## Ba<sub>5</sub>Mg<sub>8</sub>SnP<sub>3</sub>Rh<sub>3</sub> (P-6m2, hexagonal), Vac<sub>Mg</sub><sup>0</sup>, magnesium-rich environment
ML-r2SCAN meta-GGA results
defect formation enthalpy ΔH<sub>f</sub>: 1.2 eV

## LaSc<sub>7</sub>Ge<sub>8</sub>Br<sub>21</sub>Cl<sub>3</sub> (R-3, rhombohedral), Vac<sub>Br</sub><sup>0</sup>, bromine-rich environment
ML-HSE06+D3 results
defect formation enthalpy ΔH<sub>f</sub>: 3.4 eV